ML-r2SCAN+U+rVV10 predicts that Mn2SnF6Cl2 in P-3 has a conduction-band effective mass parallel to the ab plane of 0.59 m_0.
ML-r2SCAN+U gives tetragonal GaWAsO6 in P4_2nm a conduction-band effective mass parallel to the ab plane of 1.93 m_0.